formula & symmetry & method & net magnetic moment [μB/atom] \\
\hline
Hf9Ti3Ni4O24 & C2/m & ML-DFT-r2SCAN & 0.002 \\
BaAcBS4 & P21/m & ML-r2SCAN+rVV10 & 0.000 \\
Ba2InTaO6 & P21/c & ML-DFT-HSE06 & 0.000 \\
HfNb2Tl2O8 & Cm & ML-r2SCAN+rVV10 & 0.000 \\
Cr4Si3 & P-1 & ML-DFT-r2SCAN & 0.001 \\
NbRh5Si & P4/mmm & ML-DFT-r2SCAN & 0.000 \\
Zr4P3Se & Cmmm & ML-r2SCAN+rVV10 & 0.000 \\
Li2MgSiSe4 & R3m & ML-r2SCAN+rVV10 & 0.000 \\